Estimated by a model fitted to DFT

ML-r2SCAN+rVV10 gives Im-3m Fe(110) on P-43m Cu3NbSe4(110) (remark: this method failed a lab check: work of separation) an ideal work of separation (W_sep) of 1.25 J m⁻².
ML-r2SCAN+rVV10 gives the Si(111)/RbHoS2(0001) interface an ideal work of separation (W_sep) of 0.32 J m⁻².
ML-r2SCAN+rVV10 gives R-3m RbTbSe2(10-14) on Fm-3m K2Pt(110) an ideal work of separation (W_sep) of 0.56 J m⁻².
ML-r2SCAN+rVV10 gives the PtCoO2(0001)/CuInS2(101) interface (remark: this method failed a lab check: work of separation) an ideal work of separation (W_sep) of 2.94 J m⁻².
ML-r2SCAN+rVV10 gives P63/mmc Pt2Si3(0001) on Pm-3m ScRh3(100) an ideal work of separation (W_sep) of 4.95 J m⁻².
ML-r2SCAN+rVV10 predicts that the LuMg(100)/K2O(111) interface (remark: this method failed a lab check: work of separation) has an ideal work of separation (W_sep) of 1.34 J m⁻².
ML-r2SCAN+rVV10 gives Pm-3m TmIn3(110) on Pnma NiSi(111) an ideal work of separation (W_sep) of 2.71 J m⁻².
ML-r2SCAN+rVV10 gives the Re(10-11)/RbAlF4(100) interface (remark: this method failed a lab check: work of separation) an ideal work of separation (W_sep) of 0.52 J m⁻².
ML-r2SCAN+rVV10 predicts that the TaRu(101)/TiN(100) interface has an ideal work of separation (W_sep) of 3.36 J m⁻².
ML-r2SCAN+rVV10 predicts that the Al(111)/Mo5Si3(100) interface has an ideal work of separation (W_sep) of 3.8 J m⁻².
ML-r2SCAN+rVV10 gives the LaBi(100)/TiW(100) [bcc (100)] interface an ideal work of separation (W_sep) of 2.38 J m⁻².
ML-r2SCAN+rVV10 predicts that the NbRu(111)/KDyS2(10-14) interface (remark: this method failed a lab check: work of separation) has an ideal work of separation (W_sep) of 1.83 J m⁻².
ML-r2SCAN+rVV10 gives the TaC(100)/AuSn4(010) interface an ideal work of separation (W_sep) of 1.23 J m⁻².
ML-r2SCAN+rVV10 predicts that the Y3Ge4(001)/Sn(100) interface has an ideal work of separation (W_sep) of 1.39 J m⁻².
ML-r2SCAN+rVV10 predicts that the CoAl(110)/CuTe(001) interface has an ideal work of separation (W_sep) of 1.38 J m⁻².
ML-r2SCAN+rVV10 gives Fm-3m NbC(100) on P4/nmm PrOBr(001) (remark: this method failed a lab check: work of separation) an ideal work of separation (W_sep) of 0.38 J m⁻².
ML-r2SCAN+rVV10 gives the Sr2Ge(001)/hexagonal GaN(10-10) interface an ideal work of separation (W_sep) of 1.47 J m⁻².
ML-r2SCAN+rVV10 gives the NiGe(001)/monoclinic HfO2(10-1) interface (remark: this method failed a lab check: work of separation) an ideal work of separation (W_sep) of 1.26 J m⁻².
ML-r2SCAN+rVV10 gives Pm-3m HfRu(110) on Fm-3m K2Se(111) (remark: this method failed a lab check: work of separation) an ideal work of separation (W_sep) of 0.79 J m⁻².
ML-r2SCAN+rVV10 predicts that Pnma Ru2Si(100) on Cmcm ZrSi2(021) has an ideal work of separation (W_sep) of 4.6 J m⁻².
ML-r2SCAN+rVV10 gives the Ag3Sn(100)/Ru2Si(001) interface an ideal work of separation (W_sep) of 2.45 J m⁻².
ML-r2SCAN+rVV10 gives the B13C2(0001)/monoclinic MoO2(100) interface an ideal work of separation (W_sep) of 3.34 J m⁻².
ML-r2SCAN+rVV10 predicts that Pnma LaCrO3(110) on P3121 GeO2(10-10) has an ideal work of separation (W_sep) of 2.5 J m⁻².
ML-r2SCAN+rVV10 predicts that the TiB2(10-12)/MoB(001) interface has an ideal work of separation (W_sep) of 5.17 J m⁻².